Values estimated by a neural network for known or invented materials (not first-principles results):

We ran ML-r²SCAN on Tl$_{4}$KCsO$_{7}$ (space group I4/mmm) and found that its electronic permittivity by r2SCAN is 5.38.
We ran ML-r2SCAN+rVV10 on the interface between Os(0001) and Y$_{2}$Si$_{2}$O$_{7}$(111) (remark: this method failed a lab check) and found that its work of separation is 1.16 J/m².
When Cu2ScGe2 (space group I4/mmm) is calculated with ML-r²SCAN, the formation energy is -0.39 eV/atom.
We ran ML-r2SCAN+rVV10 on amorphous C$_{29}$N$_{45}$La$_{16}$O$_{10}$ (density 2.405 g/cm³) (remark: a learned potential made the glass) and found that its formation energy is -1.35 eV/atom.
When GdAl3(BO3)4 (space group P-1) is calculated with ML-r²SCAN, the mean linear thermal expansion at 300 K is 5.0 ppm/K.
When CaCO3 (space group Pmmn) is calculated with ML-r²SCAN, the mean electron effective mass is 1.65 m_e.
When Ti5Si4 (space group P41212) is calculated with ML-r2SCAN, quasi-harmonic to first order, the mean linear thermal expansion at 300 K by r2SCAN is 8.1 10⁻⁶/K.
When the ZrN(100)–1L-PtTe$_{2}$ interface is calculated with ML-r2SCAN+rVV10 with HSE06 band edges (remark: this method failed a lab check), the electron barrier is 0.60 eV.
We ran ML-r²SCAN on the (0001) surface of Ag2Ti4O9 (space group P-3c1) and found that its ionization energy is 5.18 eV.
When Sb as a dilute alloying solute in Zr (space group Im$\bar{3}$m) is calculated with ML-r²SCAN, the heat of solution from its element is -1.65 eV.
We ran ML-HSE on the Ag vacancy (VAg) in PuCdAg$_{2}$Te$_{2}$Se$_{2}$ (space group C2) (remark: further charges may be stable) and found that its transition level above valence band (0/-1) is 0.06 eV.
We ran ML-r2SCAN and r2SCAN+rVV10 on BaAs (space group P$\bar{1}$) and found that its static dielectric constant is 16.1.
When ordered Zr$_{0.25}$Ti$_{0.75}$B$_{2}$ (space group P6/mmm) is calculated with ML-r²SCAN, the plasma frequency is 3.90 eV.
We ran ML-r2SCAN+rVV10 with HSE06 band edges on a NiB(111)/BeSiN$_{2}$(100) Schottky contact (remark: this method failed a lab check) and found that its electron barrier is 3.74 eV.
When the O self-interstitial (O$_{\mathrm{i}}$) in Ta$_{2}$O$_{5}$ (space group Cm) (Δμ at the growth limit of lowest defect ΔH$_{f}$) is calculated with ML-r2SCAN with HSE06 band edges (remark: further charges may be stable), the formation energy with Fermi level in mid gap is 1.51 eV.
When Ni and Si on each other's sites in NiSiS3 (space group R-3) (charge: 0) is calculated with ML-r²SCAN, the energy to exchange two nearby atoms is 2.40 eV.
When amorphous As$_{9}$Te$_{61}$S$_{30}$ is calculated with ML-r2SCAN with HSE06's shift (remark: a learned potential made the glass; this method failed a lab check), the predicted Tauc gap is 0.64 eV.
We ran ML-r2SCAN+rVV10 with HSE06 band edges on a K(110)/cubic ZnF$_{2}$(110) Schottky contact (remark: this method failed a lab check) and found that its electron barrier is 0.41 eV.
When P6/mmm TaB2(0001) on I4/mmm Bi2O2Se(112) is calculated with ML-r2SCAN+rVV10 with HSE06 band edges (remark: this method failed a lab check), the electron barrier is -0.54 eV.
When Vac$_{\mathrm{Au}}$ migration in Au$_{6}$Pd$_{5}$V (space group Cmmm) (path: the easiest) is calculated with ML-r2SCAN on a learned potential's paths, the migration barrier is 0.86 eV.
When the interface between Cu(111) and Sr-terminated SrHfO$_{3}$(101) is calculated with ML-r2SCAN+rVV10 with HSE06 band edges, the electron barrier is 2.64 eV.
When the WIr–GaAs(110) interface is calculated with ML-r2SCAN with HSE06 band edges (remark: this method failed a lab check), the electron barrier is 0.51 eV.
When the InGaP$_{2}$(100) [zincblende (110)]/Si$_{3}$Ge(110) [diamond structure (100)] interface is calculated with ML-r2SCAN+rVV10 with HSE06 band edges, the valence offset (film less substrate) is -0.33 eV.
When Al$_{4}$ZrB$_{4}$ (space group Amm2) is calculated with ML-r²SCAN (remark: without LO-TO splitting), the highest zone-center phonon frequency is 815 cm-1.
When S as a dilute alloying solute in Sn (space group I4$_{1}$/amd) is calculated with ML-r²SCAN, the heat of solution from its element is 0.02 eV.
We ran ML-r²SCAN on Mg$_{5}$In$_{3}$Si$_{3}$As$_{3}$Pd$_{3}$ (space group P4/mmm) and found that its shear modulus is 30.6 GPa.
We ran ML-r²SCAN on MnNi$_{3}$O$_{7}$ (space group Pbcn) and found that its mean linear thermal expansion at 300 K is 6.3 ppm/K.
We ran ML-r²SCAN on Sc13Gd3O24 (space group C2) and found that its mean electron effective mass is 1.82 m_e.
When W as a dilute alloying solute in Te (space group R$\bar{3}$m) is calculated with ML-r2SCAN+rVV10, the heat of solution from its element is 2.03 eV.
We ran ML-r2SCAN+U on Na2CoU3O11 (space group R-3c) (remark: without LO-TO splitting) and found that its highest zone-center phonon frequency is 804 cm-1.
We ran ML-r2SCAN+rVV10 on K$_{2}$Se (space group Fm$\bar{3}$m) and found that its shear modulus is 8.8 GPa.
When the Ti$_{3}$Pd$_{5}$–Ga$_{2}$AsP(001) interface is calculated with ML-r²SCAN, the interface energy is 0.32 J/m².